Predictions of a model fitted to DFT for real and hypothetical materials (not simulated directly):

crystal	symmetry	system	functional	remark	result
Ti5VIr2	I4/mmm	-	ML-r²SCAN	-	predicted bandgap energy 0.00 eV
YTcF₇	#14	-	ML-r²SCAN+U	-	m_h 27.1 m0
Mg₂CoGe₂O₇	#113	(1 0 1) facet	ML-r²SCAN	-	ionization potential 5.10 eV
Mn₄Fe₃S₇	#59	-	ML-HSE06	-	predicted bandgap energy 1.64 eV
monolayer GaSe on Hf(0001)	-	-	ML-r²SCAN+rVV10 with HSE06 band edges	this method failed a lab check	Schottky barrier Φ_n 1.60 eV
Mg₂ZnSi₂OTe₆	#113	-	ML-HSE06	-	predicted bandgap energy 1.78 eV
CsNb₃O₈	#63	-	ML-r²SCAN	-	static ε_r 15.8
BaGe₀.₅Sn₀.₅O₃–Sr₀.₅Ca₀.₅Hf₀.₂₅Sn₀.₇₅O₃ heterointerface, (001) orientation, at the in-plane lattice constant of LaAl₀.₇₅Sc₀.₂₅O₃	-	-	an ML model of a dielectric-dependent hybrid with spin–orbit coupling	this method failed a lab check	CBM of Sr₀.₅Ca₀.₅Hf₀.₂₅Sn₀.₇₅O₃ relative to BaSn₀.₅Ge₀.₅O₃ 3.07 eV
Sr₂LaY₃Te₂Se₆	#107	(0 0 1) facet	ML-r²SCAN	-	surface energy 0.37 J/m^2
CaAl2Si2As2	R-3m	interstitial H	an ML model of the study of a defect (r²SCAN, against HSE06's band edges)	further charges may be stable	ΔH_f of the defect at E_F = E_VBM + E_g/2 in its most favorable growth limit 1.21 eV
Rb2AcBe3PF14	Pmmm	-	ML-r²SCAN	-	effective mass of electrons 4.5 m0
Ta₃GaGe₄Zn	#5	(1 3 1) facet	ML-r²SCAN	-	surface energy 1.63 J/m^2
ScCu₈In₃	#160	(11-26) facet	ML-r²SCAN	-	surface energy 1.45 J/m^2
1L-Bi₂Se₃/Sb (0001)	-	-	ML-r²SCAN+rVV10 with HSE06 band edges	this method failed a lab check	Schottky barrier Φ_n -0.72 eV
Sr₅CaO₆	#12	-	ML-HSE06	-	high-frequency dielectric constant 3.35
BiGa2Al(AuO3)4	C2	-	ML-r²SCAN	-	static ε_r 13.9
ZrSn(PO₄)₂	#12	-	ML-r²SCAN	-	m_h 3.18 m0
amorphous Sn57Mo43 oxide	-	-	ML-r²SCAN+rVV10	a learned potential made the glass	gravimetric density 5.82 g/cm3
a-SiAlLaOx (Si:Al:La = 71:19:10)	-	-	an ML model of a learned potential	-	specific mass 2.70 g/cm3
Sn/AlGaN₂ (000-1) Schottky contact	-	-	ML-r²SCAN with HSE06 band edges	this method failed a lab check	Schottky barrier Φ_n 2.17 eV
a-NaSiTiZrOx (Na:Si:Ti:Zr = 42:39:11:8)	-	-	ML-r²SCAN+rVV10	a learned potential made the glass	ΔE_f -2.87 eV per atom
NaLi₂PaTi₄N₈	#15	-	ML-r²SCAN	-	high-frequency dielectric constant 10.0
GaUSe	#198	-	ML-LDA	-	incompressibility 97 GPa
PtSn on SiGe(001)	-	-	ML-r²SCAN	-	interfacial energy σ 0.51 J/m^2
KTaO₃–KSb₀.₇₅Ta₀.₂₅O₃ heterointerface, (001) orientation, at the in-plane lattice constant of K₀.₅Na₀.₅NbO₃	-	-	an ML model of a dielectric-dependent hybrid with spin–orbit coupling	this method failed a lab check	CBM of KTa₀.₂₅Sb₀.₇₅O₃ relative to KTaO₃ -0.86 eV
Ni₂In₃ (01-11) [P-3m1]/Tm (0001) [P6₃/mmc] stack	-	-	ML-r²SCAN+rVV10	this method failed a lab check	work of separation W_sep 2.76 J/m^2
InVO₄ (011) [Cmcm]/GaAsO₄ (0001) [P3₁21]	-	-	ML-r²SCAN+rVV10 with HSE06 band edges	-	VBM of InVO₄ relative to GaAsO₄ 0.30 eV
Ba₂PrV₃O₁₁	#14	-	ML-r²SCAN+U	-	G 28.6 GPa
1L-MoS₂/WSi₂ (110)	-	-	ML-r²SCAN+rVV10 with HSE06 band edges	this method failed a lab check	Schottky barrier Φ_n 0.50 eV
RbKAs3	Fmmm	(001) surface	ML-r²SCAN	-	surface energy 0.19 J/m^2
cesium metaphosphate	#20	-	ML-r²SCAN	-	static ε_r 5.95
Fm-3m Ag(100) on P-4m2 AlGaAs2(112) [zincblende (110)]	-	-	ML-r²SCAN+rVV10 with HSE06 band edges	this method failed a lab check	Schottky barrier Φ_n 1.02 eV